Estimates, from a fitted model

# ML-estimated bulk modulus [GPa]; ML-estimated volume per atom [Å³]
Co-Ga-Ir compound CoGaIr (space group Fm-3m, cubic): 224, 13.00
potassium calcium hydride K2CaH4: 20.8, 19.24
AgAl0.87Fe0.13Si2O6 (space group C2/c): 131, 11.14
La-Ni-Al compound LaNi4.66Al0.34: 136, 14.52
La-Ta compound LaTa12: 170, 19.37
TmP3S6: 27.5, 22.2
Ca3CdP4Si: 59, 22.5
PrB2: 137, 13.35